- GaN (0001) with a Sc3FeC4 overlayer: ML-r²SCAN with HSE06 band edges (remark: this method failed a lab check) n-SBH 0.67 eV